Estimates, from a fitted model

Columns: ML-estimated Debye temperature [kelvins]; ML-estimated thermal expansion coefficient [10⁻⁶/K]; ML-estimated heat of formation [eV per atom]; ML-estimated Young modulus [GPa]; ML-estimated bulk modulus [GPa]
NdEu3Pd6: 190 16 -0.81 81 88
Pd1.426Ni1.426Cu0.22Sn0.928: 310 14 -0.37 166 165
Cu0.8B0.2Br: 180 19 -0.51 34.2 37.8
CsFeAs: 180 23 -0.40 35.8 23.4
LaInGe: 290 16 -0.69 92 66
Sr8Ga9.8Si4Ge32.2: 270 14 -0.27 79 61
SrCu2As1.75Sb0.25: 230 19 -0.59 71 64
O4YMg2: 630 10 -3.29 204 142
La3Ga5: 300 13 -0.71 110 66
LuNi2B2Si: 420 9 -0.61 220 182
Rb3TbSe3: 150 24 -1.66 24.6 21.6
Y3Li: 230 15 -0.03 43.4 34.8
Ho0.196Er0.784Sb0.81Te1.21: 210 14 -1.17 81 62
TlSe2Br2: 120 32 -0.44 19.4 17.1
PtAsSe: 260 11 -0.44 128 126
SmRu3Si2: 430 8 -0.72 239 180
BeAu2F8: 180 25 -1.68 27.8 15.8
VIn3Te3Se4: 160 13 -0.49 32.7 25.4
Mn2Zn4Rh: 330 15 -0.26 136 104
RuBi2: 200 12 0.08 104 87
KLi3Be3CdSb4: 280 18 -0.34 67 39.7
NiSb3: 240 12 -0.17 105 88
P-62m SmAlO: 400 12 -2.23 150 106
HfSb4Fe: 280 12 -0.31 136 93
Pr5AgPt2: 150 14 -0.73 48.1 60
AlCrHf: 330 10 -0.29 171 123
V1.9Bi2.1: 190 13 -0.04 87 63
LiCr3O9: 340 21 -1.76 45.1 30.6
LaLi2Ga2C: 370 15 -0.44 113 69
B4Al: 950 9 -0.07 312 185
EuBi2: 140 18 -0.75 49.2 42.9
Sr2CuTe0.53W0.47O6: 400 11 -2.32 150 132